tetragonal SnMg2RhZn (P4/mmm) was studied in ML-r2SCAN meta-GGA, where its least unscreened plasma energy over polarisations equals 4.5 eV.

Within ML-r²SCAN+U and HSE06, hexagonal Cu3Ga2RhO6 (P63/mcm) is found to have a strongest infrared line's intensity of 2764 km/mol.

Within ML-r²SCAN + SOC, orthorhombic K2CdGe2O6 (C2221) is found to have a conduction spin splitting of 0 meV.

tetragonal Ag2ScGaTe4 (I-4) was studied in ML-r²SCAN+rVV10 shifted to the HSE06 gap, where its refractive index at 589 nm equals 3.4.